Values estimated by a neural network for real and hypothetical materials (not calculations):

We ran ML-HSE06 + SOC on InAs0.1875P0.8125/Al0.75Ga0.25As0.25Sb0.75 on InAs(001) (remark: this method failed a lab check) and found that its hole barrier from the first layer into the second is -0.41 eV.
When the Ca2N–antimonene monolayer interface is calculated with ML-r²SCAN+rVV10, the unrelaxed work of separation is 1.77 J/m².
When Ba4Hf3Pt3Pb2O18 [P1] (at 300 K) is calculated with ML-r2SCAN meta-GGA, the isotopically pure lattice thermal conductivity is 1.63 W/(m K).
We ran ML-r2SCAN meta-GGA on a dilute N solute in Zn [P6/mmm] and found that its heat of solution from its element is 1.49 eV.
When palladium in gold at 400 K is calculated with ML-r2SCAN meta-GGA, the free energy of segregation to grain boundaries is -0.05 eV.
We ran an ML model of a dielectric-dependent hybrid + SOC on Ba0.5Sr0.5Hf0.25Sn0.75O3/SrZr0.75Hf0.25O3 on BaSn0.5Ge0.5O3(001) (remark: this method failed a lab check) and found that its hole barrier from the first layer into the second is -0.09 eV.
We ran ML-r2SCAN meta-GGA on a crystalline Al3Mo gate on Al2O3, with 2 interfacial O atoms per nm² (remark: a learned potential made the glass) and found that its unrelaxed work of separation is 1.77 J/m².
We ran ML-DD-RSH-CAM on O vacancy in Na8Np3Si2O14 [I-4c2] (remark: further charges may be stable) and found that its transition level above valence band (+1/0) is 3.34 eV.
When AlGaZn3N4 [Pna2_1] is calculated with ML-r2SCAN meta-GGA, the estimated band gap is 1.43 eV.
When the (103) face of Al4SrGe3 [P4/mmm] is calculated with ML-r2SCAN meta-GGA, the surface energy is 0.59 J/m2.
We ran ML-r2SCAN meta-GGA on the (100) face of GeP2Se6 [Fdd2] and found that its ionization potential is 5.81 eV.
We ran ML-r²SCAN+rVV10 with HSE06 band edges on the In (001)–WSi2N4 monolayer interface (remark: this method failed a lab check) and found that its electron barrier is 0.88 eV.
When I4/mcm RbN3(112) on C2/c ZrMo2O8(001) is calculated with ML-r²SCAN+rVV10 (remark: this method failed a lab check), the work of separation is 0.62 J/m².
When GaPmN2 [P3m1] is calculated with ML-TASK (remark: 4f levels left out), the estimated band gap is 2.30 eV.
We ran ML-r2SCAN meta-GGA on Co–Fe–B glass (82 at.% Co, 7 at.% Fe and 11 at.% B) (remark: a learned potential made the glass) and found that its formation energy is 0.07 eV/atom.
We ran an ML model of a learned potential on Si0.67Al0.17La0.16Ox glass and found that its density is 2.97 g/cm³.
When migration of the oxygen vacancy in Mo4Sr3BaO12 [P4/mmm] (ion charge: -2, path: the easiest) is calculated with ML-HSE06 on a learned potential's paths, the migration barrier is 1.13 eV.
We ran ML-r2SCAN meta-GGA on Ge15TcTe8Se8 [P1] and found that its formation energy is -0.06 eV/atom.
We ran ML-r2SCAN meta-GGA on the (22-3) face of WO5Te [Cc] and found that its ionization potential is 7.61 eV.
When BaCeSb2 [Fd-3m] is calculated with ML-r²SCAN+rVV10, the formation energy is -1.23 eV/atom.
We ran ML-r2SCAN meta-GGA on Ta4Nb8V3Te12 [Cm] and found that its formation energy is -0.44 eV/atom.
When Au (001) in contact with Ca-terminated CaTiO3 (010) (orthorhombic perovskite type) is calculated with ML-r²SCAN+rVV10 (remark: this method failed a lab check), the work of separation is 0.85 J/m².
We ran ML-r²SCANh on Mg8Cd3SrS12 [P1] and found that its formation energy is -1.51 eV/atom.
We ran ML-r²SCAN with HSE06 band edges on ScB2/3C-SiC (001) (remark: this method failed a lab check) and found that its electron barrier is 0.35 eV.